Surrogate-model predictions

Task: estimate the ML-r²SCAN+rVV10 result for Lu(0001) on a BaTe(100) substrate (remark: this method failed a lab check: work of separation).
Answer: W_sep 1.03 J m⁻²

Q: What does ML-r²SCAN+rVV10 give for β-W(110) on a ScB12(110) substrate?
A: The W_sep is 5.63 J m⁻².

Task: estimate the ML-r²SCAN+rVV10 result for K2MgH4(001) on a LaOBr(001) substrate.
Answer: W_sep 0.21 J m⁻²

Q: What does ML-r²SCAN+rVV10 give for CoGa(111) on a PtF4(010) substrate (remark: this method failed a lab check: work of separation)?
A: The W_sep is 3.06 J m⁻².